CuP2TeO8 in P2_1/m | ML-HSE | electronic part of the relative permittivity (εel): 3.21
Ca2ScRh4Ge3 in P-4m2 | ML-r²SCAN | predicted Eg: 0.00 eV
ZrBN in P4/nmm | ML-r2SCAN, quasi-harmonic to first order | αV/3 at 300 K (r2SCAN): 6.8 ppm/°C
Zr23HfN12 in Pmm2 | ML-r²SCAN | ΔEf: -1.34 eV per atom
InC2Pt3 in P-3m1, Va_Pt^{0}, Pt-rich | ML-r2SCAN+rVV10 | defect formation enthalpy ΔHf: 1.04 eV
P-3m1 MgI2(0001) on P63/m Si3N4(10-10) | ML-r2SCAN+rVV10 with HSE06 band edges | valence band offset ΔEv (positive if lower in the substrate): -0.11 eV
Sn5Ca3Sb2Te4S10 in P-1 | ML-r²SCAN | electronic part of the relative permittivity at the r²SCAN level: 13.2
NbH2 in contact with InAs(100) | ML-r²SCAN | γ_int: 1.00 J m-2
MoNa3Rb2O9 in C2/c | ML-HSE | electronic part of the relative permittivity (εel): 2.52
YCuGeF9 in Pnma | ML-r²SCAN | ΔEf: -3.06 eV per atom
C12H9NO3 in P-1 | ML-r2SCAN+rVV10 | compression modulus: 14.5 GPa
CuCaAs (210) in Pnma | ML-r²SCAN | workfunction: 3.34 eV
IrZn2Sb in P63/mmc, (10-13) surface | ML-r2SCAN+rVV10 | workfunction: 4.48 eV
amorphous Mg55Sb31Y14 oxide | ML-r²SCAN (remark: a learned potential made the glass) | predicted bandgap with tail states: 3.22 eV
YB3O6 (yttrium metaborate) in I-42d | ML-HSE | electronic part of the relative permittivity (εel): 2.97
TaSi2 in contact with 4H-SiC(0001) | ML-r2SCAN with HSE06 band edges (remark: this method failed a lab check) | electron injection barrier: 1.53 eV
Pd6TiLi in Fm-3m | ML-r²SCAN | bulk resistivity at room temperature: 20.1 μΩ-cm
CrMn2Te3 (101) in Ibam | ML-r²SCAN | ionization energy: 5.18 eV
CdSnP2 (cadmium tin phosphide) in I-42d, Mg_Sn | ML-HSE (remark: further charges may be stable) | (0/-1) defect level above the top of the valence band: 0.06 eV
SrCuCs2Br6 in I4/mmm | ML-r2SCAN+rVV10 | hole effective mass: 1.97 m₀
Pd2NiHf2 in C2/m | ML-r²SCAN | predicted Eg: 0.00 eV
Ta2O5(110)/NdMg2(100) interface | ML-r2SCAN+rVV10 (remark: this method failed a lab check) | work of separation: 2.33 J m-2
Fd-3m ScNi2(110) on I-42d AgAlTe2(101) | ML-r2SCAN+rVV10 with HSE06 band edges (remark: this method failed a lab check) | electron injection barrier: 1.00 eV
BaSi2O2N2 in Pbcn, Al_Si | ML-r2SCAN with HSE06 band edges (remark: further charges may be stable) | (+1/0) defect level above the top of the valence band: 0.29 eV
Pd3B(001)/TiS2(0001) interface | ML-r2SCAN+rVV10 (remark: this method failed a lab check) | work of separation: 1.29 J m-2
RhRuLaB2 in F222 | ML-r²SCAN | shear modulus: 64 GPa
Au7Mo11Si2 (010) in P1 | ML-r²SCAN | surface energy σ: 1.27 J m-2
amorphous Ge22Si8Sb7Se63 | ML-r2SCAN+D3 (remark: a learned potential made the glass) | E_form: -0.23 eV per atom
NbY3O7 (010) in C222_1 | ML-r²SCAN | surface energy σ: 1.12 J m-2
amorphous Sn43Zn34Ge23 oxide | ML-r2SCAN+rVV10 (remark: a learned potential made the glass) | E_form: -1.70 eV per atom
Tl8Ni3PdO16 in Cm, Va_O^{0}, O-rich | ML-r2SCAN+U | defect formation enthalpy ΔHf: 0.95 eV
C5H10N2O6 in P21, neutral C vacancy, C-rich | ML-r²SCAN | defect formation enthalpy ΔHf: 1.10 eV